Surrogate-model predictions for known or invented materials (not first-principles results):

Ir(111) on ZnGa2O4(001) (spinel structure) by ML-r2SCAN+rVV10 with HSE06 band edges -> electron barrier 1.5 eV